Surrogate-model predictions for real and hypothetical materials (not first-principles results):

compound  space group  method  log moment slope with log volume
Co5Be2Ba2O12  Cm, No. 8  ML-r2SCAN+U  0.79
ZnFe4Yb5  P4/mmm, No. 123  ML-r2SCAN  0.45
NiMg2F6  P42/mnm, No. 136  ML-r2SCAN+U  -0.03
Ti3Ni2Cu  Cmmm  ML-r2SCAN  1.73
Ca6ReIn  P4/mmm  ML-r2SCAN  0.76
Mg14ZnCuO16  Pmmm  ML-r2SCAN+U  0.08
CuTl4SO6  P-1, No. 2  ML-r2SCAN  0.02
Ni2FeSn3Se6O24  R3, No. 146  ML-r2SCAN+U  -0.05
SnCoFeCr  F-43m, No. 216  ML-r2SCAN  1.47
MnYSO6  C2/c, No. 15  ML-r2SCAN+U  0.21
Rh8Cr2Pt  C2/m  ML-r2SCAN  2.36
Zr3Be2Cu5Pt4Au3  Pm  ML-r2SCAN  2.07
Ge2MoO6  P21/c, No. 14  ML-r2SCAN+U  0.19
Ga16Ge6B3Mo18  P4/nmm  ML-r2SCAN  4.29
Ge3H10Mn2As2Te2  Cmc21  ML-r2SCAN+rVV10  0.11
Mo2BaO6  Cmcm, No. 63  ML-r2SCAN  0.59
PbGaRuO6  P-31c  ML-r2SCAN  0.20
Mn4Si  I4/m, No. 87  ML-r2SCAN  1.19
SnMn2S2  I4/mmm  ML-r2SCAN  0.34
AsCoB5O10  P21/c, No. 14  ML-r2SCAN+U  -0.04
Cs2GdF4  I4/mmm  ML-r2SCAN+U+rVV10  -0.01
CoBa3O4  C2/c, No. 15  ML-r2SCAN+U  0.05
Ta2CrRu  P4/mmm  ML-r2SCAN  8.34
NiY2S4  Fd-3m, No. 227  ML-r2SCAN  0.35